Estimates from a network trained on simulations for possibly hypothetical materials (not first-principles results)

At the ML-r2SCAN+rVV10 level, C13H13N3O3 [P-1] shows an electron band mass of 7.2 m₀.